These calculated values have been blurred a little, so none is exact.

Property: metastable charge-state transition level (3+/2+) referenced to the VBM; system: a substitutional N impurity at the O site in bixbyite Sc2O3; approximate PBE0 value: about 1.46 eV.
For a substitutional C impurity at the O site complexed with a substitutional Ba impurity at the Hf site in monoclinic HfO2 (#14), the metastable charge-state transition level (2+/1+) referenced to the VBM at the approximate DFT-r2SCAN level of theory is about 3.0 eV.
Using approximate DFT-r2SCAN, we find that the metastable charge-state transition level (2-/3-) referenced to the VBM for a substitutional Y impurity at the Hf site complexed with a substitutional Si impurity at the Hf site in ferroelectric orthorhombic HfO2 is 4.55 eV.
With the approximate DFT-HSE06 functional, the metastable charge-state transition level (2-/3-) referenced to the VBM for a substitutional Ge impurity at the Al site complexed with a substitutional C impurity at the O site in α-Al2O3 (#167) (remark: C_O–Ge_Al(-3) has rearranged away from the named sites) works out to about 6.7 eV.
We report the approximate PBE0 metastable charge-state transition level (3+/2+) referenced to the VBM for a substitutional N impurity at the O site in cubic Y2O3 as about 1.7 eV.
For the metastable charge-state transition level (1-/2-) referenced to the VBM for an In-site vacancy complexed with a substitutional Sn impurity at the In site in bixbyite In2O3, the approximate DFT-HSE06 value is about 1.82 eV.
We report the approximate DFT-HSE06 metastable charge-state transition level (0/1-) referenced to the VBM for a substitutional Te impurity at the P site complexed with a substitutional N impurity at the P site in zinc-blende GaP (#216) (remark: the host may rearrange around N_P–Te_P(-1)) as about 1.4 eV.
The metastable charge-state transition level (1+/0) referenced to the VBM that approximate DFT-HSE06 assigns to the O self-interstitial complexed with a substitutional Hf impurity at the Y site in cubic Y2O3 (#206) is 2.50 eV.
Method: approximate DFT-r2SCAN; property: metastable charge-state transition level (0/1-) referenced to the VBM; structure: a Zr-site vacancy complexed with a substitutional F impurity at the O site in monoclinic ZrO2 (#14) (remark: the host may rearrange around F_O–v_Zr(0); F_O–v_Zr can rearrange into a lower defect); value: 0.94 eV.
If approximate DFT-r2SCAN is used for C on O's site next to Sn on Hf's site in monoclinic HfO2 (P21/c), the resulting metastable charge-state transition level (0/1-) referenced to the VBM is about 2.3 eV.
For the metastable charge-state transition level (1+/0) referenced to the VBM for a substitutional N impurity at the O site complexed with a substitutional Ge impurity at the In site in bixbyite In2O3, the approximate DFT-r2SCAN value is 1.0 eV.
Result for a substitutional Te atom complexed with a substitutional Bi atom in diamond cubic Si, approximate DFT-HSE06 level, metastable charge-state transition level (3+/2+) referenced to the VBM: -0.1 eV.
